Surrogate-model predictions

film of YGa₂(0001) on tungsten carbide (10-10)
functional: ML-estimated r2SCAN+rVV10
work per unit area to separate the interface into two free surfaces: 3.9 J/m2

R32 Ni3S2(10-11) on P4/mmm TaRu(101)
functional: ML-estimated r2SCAN+rVV10
work per unit area to separate the interface into two free surfaces: 3.1 J/m2

P213 PtAl(100) on P42/mnm RuIn3(001)
functional: ML-estimated r2SCAN+rVV10
remark: this method failed a lab check: work of separation
work per unit area to separate the interface into two free surfaces: 2.2 J/m2

film of trinickel boride (001) on tungsten carbide (10-11)
functional: ML-estimated r2SCAN+rVV10
work per unit area to separate the interface into two free surfaces: 4.7 J/m2

film of vanadium nitride (100) on neodymium oxychloride (001)
functional: ML-estimated r2SCAN+rVV10
remark: this method failed a lab check: work of separation
work per unit area to separate the interface into two free surfaces: 0.5 J/m2

P-6m2 TaN(10-10) on Pm-3m LaMg(110)
functional: ML-estimated r2SCAN+rVV10
work per unit area to separate the interface into two free surfaces: 2.4 J/m2

film of magnesium(0001) on Ag₃Sn(100)
functional: ML-estimated r2SCAN+rVV10
work per unit area to separate the interface into two free surfaces: 1.5 J/m2

Im-3m W(110) on Pnma Ca3SiO(110)
functional: ML-estimated r2SCAN+rVV10
remark: this method failed a lab check: work of separation
work per unit area to separate the interface into two free surfaces: 2 J/m2

film of cadmium metaarsenate (10-10) on potassium iodide (110)
functional: ML-estimated r2SCAN+rVV10
work per unit area to separate the interface into two free surfaces: 0.5 J/m2

film of Hf₃AlN(021) on NbGa₃(112)
functional: ML-estimated r2SCAN+rVV10
work per unit area to separate the interface into two free surfaces: 3.4 J/m2

film of barium hexafluorostannate (10-10) on cadmium diphosphide (010)
functional: ML-estimated r2SCAN+rVV10
work per unit area to separate the interface into two free surfaces: 0.3 J/m2

Pm-3m VIr3(111) on R-3m Y2C(0001)
functional: ML-estimated r2SCAN+rVV10
work per unit area to separate the interface into two free surfaces: 3.9 J/m2

film of YPt₂(110) on hafnium disilicide (010)
functional: ML-estimated r2SCAN+rVV10
work per unit area to separate the interface into two free surfaces: 4.1 J/m2

film of CoSn(10-10) on vanadium nitride (100)
functional: ML-estimated r2SCAN+rVV10
work per unit area to separate the interface into two free surfaces: 1.8 J/m2

Fm-3m La(100) on Fm-3m KI(100)
functional: ML-estimated r2SCAN+rVV10
remark: this method failed a lab check: work of separation
work per unit area to separate the interface into two free surfaces: 0.4 J/m2

film of SrMg₂Sb₂(0001) on sodium sulfide (111)
functional: ML-estimated r2SCAN+rVV10
work per unit area to separate the interface into two free surfaces: 1 J/m2